# ML estimates for known or invented materials (not calculations)

compound  symmetry  system  method  γ_surf [J/m2]
BiAl₃Te₆  P3̄1m  (31̄2̄1)-oriented surface  ML-r²SCAN+rVV10  0.30
ordered TiGa₁.₅Al₀.₅  I4̄m2  (100)-oriented surface  ML-r²SCAN  1.58
LiReO4  P3121  (10-11) surface  ML-r²SCAN  0.20
CeBiPuO₂  I4mm  (001)-oriented surface  ML-r²SCAN  0.93